Learned estimates of DFT results for possibly hypothetical materials (not first-principles results).

Calculations on the cubic MgTiLi2 (111) surface in Fm-3m with ML-DFT-r2SCAN yield a work function of 3.17 eV.